According to ML-DFT (r2SCAN), amorphous ZrO₂ with a crystalline Sr₃W metal gate (remark: a learned potential made the glass; this method failed a lab check) has an effective work function of 3.5 eV.
According to ML-DFT (r2SCAN), amorphous HfSiO₄ with a crystalline MoTiN₂ metal gate, with 4.5 interfacial O atoms per nm² (remark: a learned potential made the glass; this method failed a lab check) has an effective work function of 5.6 eV.
At the ML-DFT (r2SCAN) level, amorphous Al₂O₃ with a Tl₃Sn metal gate (remark: a learned potential made the glass; this method failed a lab check) shows an effective work function of 3.9 eV.
At the ML-DFT (r2SCAN) level, amorphous Al₂O₃ with an Au₃Ta metal gate (remark: a learned potential made the glass; this method failed a lab check) shows an effective work function of 4.6 eV.
According to ML-DFT (r2SCAN), amorphous SiO₂ with a Ca₃Ir metal gate (remark: a learned potential made the glass; this method failed a lab check) has an effective work function of 3.0 eV.
At the ML-DFT (r2SCAN) level, amorphous Al₂O₃ with a crystalline AlSb metal gate (remark: a learned potential made the glass; this method failed a lab check) shows an effective work function of 3.8 eV.
According to ML-DFT (r2SCAN), amorphous SiO₂ with a CdRh metal gate (remark: a learned potential made the glass; this method failed a lab check) has an effective work function of 3.9 eV.
At the ML-DFT (r2SCAN) level, amorphous Al₂O₃ with a crystalline SiAlC₂ metal gate (remark: a learned potential made the glass; this method failed a lab check) shows an effective work function of 3.8 eV.
At the ML-DFT (r2SCAN) level, amorphous Al₂O₃ with a Ti₃Nb metal gate, with 7 interfacial O atoms per nm² (remark: a learned potential made the glass; this method failed a lab check) shows an effective work function of 3.8 eV.
At the ML-DFT (r2SCAN) level, amorphous HfO₂ with a crystalline Ta₃TiN₄ metal gate (remark: a learned potential made the glass; this method failed a lab check) shows an effective work function of 4.7 eV.
According to ML-DFT (r2SCAN), amorphous Al₂O₃ with a crystalline NbCd metal gate (remark: a learned potential made the glass; this method failed a lab check) has an effective work function of 3.9 eV.
According to ML-DFT (r2SCAN), amorphous Al₂O₃ with a HfIn₃ metal gate (remark: a learned potential made the glass; this method failed a lab check) has an effective work function of 4.1 eV.
At the ML-DFT (r2SCAN) level, amorphous HfO₂ with an Y₃Zn metal gate, with 4.5 interfacial O atoms per nm² (remark: a learned potential made the glass; this method failed a lab check) shows an effective work function of 3.3 eV.
At the ML-DFT (r2SCAN) level, amorphous Al₂O₃ with a NiCd metal gate (remark: a learned potential made the glass; this method failed a lab check) shows an effective work function of 3.9 eV.
According to ML-DFT (r2SCAN), amorphous HfSiO₄ with a crystalline NbAlN₂ metal gate, with 4.5 interfacial O atoms per nm² (remark: a learned potential made the glass; this method failed a lab check) has an effective work function of 4.6 eV.
According to ML-DFT (r2SCAN), amorphous ZrO₂ with a largely disordered TlZn metal gate (remark: a learned potential made the glass; this method failed a lab check) has an effective work function of 3.9 eV.